Estimated by a model fitted to DFT

According to ML-r2SCAN+rVV10, the rhombohedral Y2C(0001)/orthorhombic Mo2C(010) interface has a work of separation of 3.14 J/m².
According to ML-r2SCAN+rVV10, the orthorhombic YSi(001)/orthorhombic NiSi(001) interface has a work of separation of 2.71 J/m².
At the ML-r2SCAN+rVV10 level, the orthorhombic CoB(001)/rhombohedral NiS(10-11) interface shows a work of separation of 3.11 J/m².
At the ML-r2SCAN+rVV10 level, F-43m GaN(100) on Fm-3m KBr(100) shows a work of separation of 0.96 J/m².
At the ML-r2SCAN+rVV10 level, the hexagonal TaSi2(0001)/cubic AlAs(100) interface (remark: this method failed a lab check: work of separation) shows a work of separation of 2.03 J/m².
According to ML-r2SCAN+rVV10, Pm-3m HfRu(110) on Fd-3m MgAl2O4(110) (remark: this method failed a lab check: work of separation) has a work of separation of 2 J/m².
According to ML-r2SCAN+rVV10, Fd-3m LaRu2(111) on I4/mcm CoSn2(100) has a work of separation of 2.61 J/m².
At the ML-r2SCAN+rVV10 level, the L12 NbRh3(111)/L12 ScRh3(100) interface shows a work of separation of 4.63 J/m².
At the ML-r2SCAN+rVV10 level, the tetragonal Ti3Ge(110)/α-Pt2Si(101) interface shows a work of separation of 3.23 J/m².
According to ML-r2SCAN+rVV10, the CsCl-type NdHg(110)/hexagonal Ta2GaC(0001) interface has a work of separation of 3 J/m².
At the ML-r2SCAN+rVV10 level, the cubic FeNi3(110)/orthorhombic RuB2(110) interface shows a work of separation of 3.92 J/m².
At the ML-r2SCAN+rVV10 level, the tetragonal SrGa4(101)/rhombohedral CuInO2(11-20) interface (remark: this method failed a lab check: work of separation) shows a work of separation of 1.55 J/m².
According to ML-r2SCAN+rVV10, the rhombohedral Pt3Te4(0001)/trigonal SrMg2As2(0001) interface (remark: this method failed a lab check: work of separation) has a work of separation of 0.52 J/m².
At the ML-r2SCAN+rVV10 level, Cmcm LaRh(010) on Im-3m V(100) shows a work of separation of 2.48 J/m².
At the ML-r2SCAN+rVV10 level, Ca-terminated CaZrO3(010) (orthorhombic perovskite type) covered by Zr(0001) (remark: this method failed a lab check: a work of adhesion's change between two substrates) shows a work of separation of 1.68 J/m².
According to ML-r2SCAN+rVV10, Ga(010) on NaTaO3(010) (orthorhombic perovskite structure) (remark: this method failed a lab check: a work of adhesion's change between two substrates) has a work of separation of 0.54 J/m².
According to ML-r2SCAN+rVV10, the hexagonal WN(10-10)/orthorhombic IrGe(001) interface has a work of separation of 1.47 J/m².
At the ML-r2SCAN+rVV10 level, the AlB2-type ThNi2(0001)/cubic YPt3(110) interface shows a work of separation of 4.49 J/m².
According to ML-r2SCAN+rVV10, the cubic YIr2(100)/cubic SrO(100) interface (remark: this method failed a lab check: work of separation) has a work of separation of 1.81 J/m².
At the ML-r2SCAN+rVV10 level, F-43m ZnS(100) on Pm-3m SrTiO3(110) shows a work of separation of 0.73 J/m².
At the ML-r2SCAN+rVV10 level, P-3m1 CaCd2As2(10-11) on F-43m BP(110) shows a work of separation of 0.68 J/m².
At the ML-r2SCAN+rVV10 level, the hexagonal MoN(10-10)/rock-salt NiO(100) interface (remark: this method failed a lab check: work of separation) shows a work of separation of 2.07 J/m².
At the ML-r2SCAN+rVV10 level, YOF(0001) (rhombohedral oxyfluoride type) covered by CuPd(110) (remark: this method failed a lab check: a work of adhesion's change between two substrates) shows a work of separation of 0.54 J/m².
At the ML-r2SCAN+rVV10 level, Im-3m W(100) on Fm-3m Ir(111) shows a work of separation of 6.16 J/m².